Properties predicted by machine learning for real and hypothetical materials (not calculations).

We ran ML-r2SCAN on cubic Sr2Hf2O7 in Fd-3m and found that its optical reflectivity R at 650 nm is 12 %. When cubic TiGe in Fm-3m is calculated with ML-r2SCAN, the optical reflectivity R at 650 nm is 49 %. We ran ML-r2SCAN on orthorhombic ScCo5Zn7 in Imm2 and found that its optical reflectivity R at 650 nm is 59 %. When orthorhombic Zr6MoGe in Cmmm is calculated with ML-r2SCAN, the optical reflectivity R at 650 nm is 58 %. We ran ML-r2SCAN on La3ZnIn5 in P-62m and found that its optical reflectivity R at 650 nm is 59 %. When tetragonal Sr2Ag3InAl4 in P-4m2 is calculated with ML-r2SCAN, the optical reflectivity R at 650 nm is 62 %. We ran ML-r2SCAN on hexagonal PbAs in P6_3/mmc and found that its optical reflectivity R at 650 nm is 55 %. When Sc2MnRh5C2 in P4/mbm is calculated with ML-r2SCAN, the optical reflectivity R at 650 nm is 53 %. When hexagonal Au6ZnGe in P-6m2 is calculated with ML-r2SCAN, the optical reflectivity R at 650 nm is 75 %. When hexagonal Y3NiIn3Ge2 in P-62m is calculated with ML-r2SCAN, the optical reflectivity R at 650 nm is 51 %. We ran ML-r2SCAN on orthorhombic La4P2Pt3Au3 in Pmm2 and found that its optical reflectivity R at 650 nm is 45 %. We ran ML-r2SCAN on Ba3HgGa2 in P4/mmm and found that its optical reflectivity R at 650 nm is 65 %. When rhombohedral Cd2Ag12Te2Se in R-3 is calculated with ML-r²SCAN+rVV10, the optical reflectivity R at 650 nm is 54 %. We ran ML-r2SCAN on tetragonal Co2PtAs in P4/mmm and found that its optical reflectivity R at 650 nm is 63 %. When monoclinic Ag8Ga2Al3 in C2/m is calculated with ML-r2SCAN, the optical reflectivity R at 650 nm is 71 %. When cubic YMg4Pt in F-43m is calculated with ML-r2SCAN, the optical reflectivity R at 650 nm is 61 %.